Machine-learning estimates, not calculations

R-3m NaN3 (01-12)/I41/a SrWO4 (001) interface by estimated r2SCAN+rVV10 -> work of interfacial separation 0.5 J m⁻²